Machine-learning estimates, not calculations

According to ML-estimated HSE06, Al on La's site next to Ga on La's site in rhombohedral LaAlO3 [R-3c] has an Eb (positive if bound) for (Al(La)-Ga(La))′′ from Al(La)× + Ga(La)′′ of 0.45 eV.
According to estimated r2SCAN, the P–vacancy pair moving on the Pt sublattice in Pt has a migration barrier of 0.69 eV.
According to ML-predicted HSE06, the complex formed by Sn replacing Zn and B replacing Ga (SnZn–BGa) in InGaZnO4 [No. 10] (modeled as an ordered alloy) has an Eb (positive if bound) for (B(Ga)-Sn(Zn))•• from B(Ga)× + Sn(Zn)•• of 0.28 eV.
At the ML-estimated r2SCAN level, Cd migration by the vacancy mechanism in Mo [Im-3m] (bcc, on Mo's site, paired with a vacancy of Mo) shows a migration barrier of 1.58 eV.
At the surrogate HSE06 level, diffusion of interstitial Fe in rutile GeO2 (3+ charge state) shows a migration barrier of 0.93 eV.
At the surrogate HSE06 level, Re on Ga's site next to interstitial H in wurtzite GaN [P63mc] shows an Eb (positive if bound) for (Re(Ga)-H(i))× from Re(Ga)′ + H(i)• of 1.53 eV.
According to ML-predicted HSE06, the complex formed by N replacing O and Li replacing Zr (NO–LiZr) in HfZrO4 [No. 7] (modeled as an ordered alloy) (remark: shallow levels aren't counted) has an ε(+2/+1) − Ev of 1.76 eV.
At the ML-predicted HSE06 level, the complex formed by Pt replacing Si and N replacing C (PtSi–NC) in 4H-SiC [No. 186] (remark: shallow levels aren't counted) shows an ε(−1/−2) − Ev of 2.6 eV.
According to ML-predicted HSE06, the complex formed by an interstitial Cr atom and P on a lattice site (Cr(i)–P(Si)) in Si has an Eb (positive if bound) for (P(Si)-Cr(i))× from P(Si)• + Cr(i)× + e⁻ of 0.16 eV.
According to ML-estimated HSE06, the complex formed by Y replacing Ti and Ca replacing Ti (YTi–CaTi) in anatase TiO2 has an Eb (positive if bound) for neutral pair from neutral constituents of 0.26 eV.
According to ML-HSE06, Y on Si's site next to interstitial O in alpha-quartz SiO2 [P3221] has an Eb (positive if bound) for (Y(Si)-O(i))′ from Y(Si)′ + O(i)× of 0.86 eV.
According to ML-HSE06, the complex formed by Mg replacing Zr and K replacing Zr (MgZr–KZr) in monoclinic ZrO2 [No. 14] (remark: shallow levels aren't counted) has an ε(−1/−3) − Ev of 1.68 eV.
According to ML-predicted HSE06, the complex formed by S replacing Ge and As replacing Si (SGe–AsSi) in zinc-blende SiGe [No. 216] (modeled as an ordered alloy) has an Eb (positive if bound) for (As(Si)-S(Ge))• from As(Si)• + S(Ge)× of 1.09 eV.
At the ML-predicted HSE06 level, Zr on Sn's site next to interstitial N in rutile SnO2 [P42/mnm] (remark: shallow levels aren't counted) shows an Ec − ε(+1/0) of 0.85 eV.
At the ML-predicted HSE06 level, the complex formed by Na replacing Ga and F replacing As (NaGa–FAs) in GaAs shows an Eb (positive if bound) for (F(As)-Na(Ga))′′ from F(As)× + Na(Ga)′′ of 1.63 eV.
At the ML-HSE06 level, diffusion of interstitial Zn in zircon-type ZrSiO4 (neutral charge state) shows a migration barrier of 0.4 eV.
According to ML-estimated HSE06, the complex formed by Nb replacing Si and Mg replacing Si (NbSi–MgSi) in β-Si3N4 [No. 176] has an Eb (positive if bound) for (Mg(Si)-Nb(Si))′′ from Mg(Si)′′ + Nb(Si)× of 0.27 eV.
According to estimated HSE06, the complex formed by Ti replacing In and N replacing O (TiIn–NO) in cubic In2O3 (remark: shallow levels aren't counted) has an ε(+2/0) − Ev of 1.52 eV.
According to ML-estimated HSE06, the complex formed by Zr replacing Mo and P replacing Mo (ZrMo–PMo) in 2H-MoS2 [No. 194] has an Eb (positive if bound) for (P(Mo)-Zr(Mo))′′ from P(Mo)× + Zr(Mo)′′ of 0.26 eV.
According to ML-HSE06, the complex formed by an interstitial Fe atom and Fe replacing Si (Fe(i)–Fe(Si)) in Si2N2O [No. 36] has an Eb (positive if bound) for p-type limit, EF = Ev of 1.09 eV.
According to ML-predicted HSE06, the complex formed by Hf replacing Ga and Br replacing O (HfGa–BrO) in beta-Ga2O3 has an Eb (positive if bound) for (Br(O)-Hf(Ga))•• from Br(O)• + Hf(Ga)• of -0.82 eV.
At the ML-estimated HSE06 level, the complex formed by an interstitial Cu atom and Al replacing Hf (Cu(i)–Al(Hf)) in HfO2 [No. 29] (remark: shallow levels aren't counted) shows an Ec − ε(+2/+1) of 5.28 eV.
According to ML-r2SCAN, diffusion of interstitial Cu in hexagonal La2O3 (1- charge state) has a migration barrier of 0.74 eV.
At the surrogate HSE06 level, the complex formed by Si replacing Ga and O replacing Sb (SiGa–OSb) in GaSb shows an Eb (positive if bound) for neutral pair from neutral constituents of 1.07 eV.